Approximate values: calculated results with some random noise added.

When diffusion of interstitial Cr in β-gallium sesquioxide (C2/m, triply positive, unpaired electrons: 3) (remark: In r2SCAN a form with the displaced host atom further from the guest, or the host further rearranged, lies up to 0.3 eV below the lowest compact form; By the program's test, r2SCAN's top is a crossing of two electronic states, and not a smooth saddle) is treated with approximate HSE, the migration barrier (along [0 0 1]) is about 1.83 eV.
Property: unrelaxed work of separation; system: a largely disordered Tc₃Zr/amorphous HfO₂ gate stack, with 7 O/nm² at the interface (remark: a learned potential made the glass); approximate r²SCAN value: about 3.3 J/m².
For the P–H complex (P_Si–Hᵢ) in zircon-type ZrSiO₄, the approximate HSE transition level above valence band (0/-2) is about 5.69 eV.
Applied to the W Σ9(114) grain boundary (structure 2) with substitutional Cl at the loose site, approximate HSE06 (Ansatz, on a learned potential's structure, mesh ang: 24) gives the segregation energy per defect as about -2.6 eV.
The transition level above valence band (+3/+1) obtained with approximate PBE0 for N on O's site next to Si on Hf's site in HfO2 (Pca21) is 2.6 eV.
With the approximate HSE functional, the valence band offset (Si0.75Ge0.25 less Si) for the interface of Si₀.₇₅Ge₀.₂₅ grown on (001) silicon (remark: the alloy is an ordered stand-in) works out to about 0.27 eV.
Note on the La–N complex (La_Hf–N_O) in monoclinic hafnium(IV) oxide (remark: La_Hf–N_O(+4) may not be converged; the host may rearrange around La_Hf–N_O(+3); the host may rearrange around La_Hf–N_O(+4)): transition level above valence band (+4/+3) with approximate r²SCAN is about 0.27 eV.
